Machine-learning estimates for possibly hypothetical materials (not calculations).

ML-r2SCAN meta-GGA run on crystalline rhodium gate on alumina, with 7 O/nm² at the interface (remark: a learned potential made the glass) finished: rigid work of separation = 1.35 J/m^2
ML-r2SCAN meta-GGA run on Cr3Ti on amorphous Al2O3 (remark: a learned potential made the glass) finished: rigid work of separation = 3.02 J/m^2